A fitted model's guesses for materials that may not exist (not calculations):

Crystal  Symmetry  System  Theory  Result
Ga₂Se₂S  #12  -  ML-r2SCAN+rVV10  isochoric specific heat at 298 K 0.352 J/(g K)
Sr7H12Cl2  P-6  at 300 K  ML-r2SCAN  median lifetime (heat carriers) 12.9 ps